Estimates, from a fitted model

For each compound: ML-estimated band gap energy [eV]; ML-estimated formation enthalpy per atom [eV/atom]; ML-estimated volume per atom [Å³ per atom]; ML-estimated bulk modulus [GPa]
Nd₄BBr₆N₃ 3.19 -1.98 24.3 39.3
Ca₀.₉₂Sr₀.₀₈S 4.41 -2.48 23.3 63
Ba₂Eu₂ZnPt₀.₉₈Ti₀.₀₂O₈ 2.18 -2.61 14.40 126
CaTiO₀.₅S₂.₅ 0.99 -2.08 18.59 77
Li₂HgI₄ 2.81 -0.96 34.9 13.6
MgHg₂SrSe₄ 1.65 -1.04 26.8 41.2
K₀.₅P₀.₉Ta₀.₁O₂ 4.21 -2.37 16.16 22.4
Bi2Mo0.84W0.16O6 2.59 -1.68 13.81 55
LiGdBr4 (I41/a) 5.09 -2.05 27.8 25.9
Zr₀.₅₇Si₀.₄₃O₂ 6.92 -3.56 11.05 226
Ba(ReO₄)₂ 4.11 -2.05 16.40 29.5
Cd0.96Ca0.04O 2.67 -1.40 13.19 143
BiS2PbCl 1.39 -0.66 25.5 40.7
Rb₀.₅K₁.₅Se 2.31 -1.34 38.3 17.3
Na₀.₅Li₀.₅Nb₃O₈ 3.53 -2.81 11.77 138
Ta2Al2SO11 4.70 -2.78 13.47 104
Bi₀.₀₁In₀.₉₉I 1.92 -0.48 37.2 17.6
Na2Te0.98Se0.02 2.26 -1.07 32.3 21.0
Al₂MgSe₄ 3.46 -1.24 23.8 44.3
WS₀.₆Se₁.₄ 1.73 -0.71 19.58 55
CsLi2P (Fm-3m) 1.72 -0.63 24.9 19.8
CePO3 2.95 -3.18 14.16 103
Tl₂Cr₂Co₃Cl₆O₂₄ 2.40 -0.68 15.53 28.8
BaMnSe3 0.84 -1.30 26.3 41.0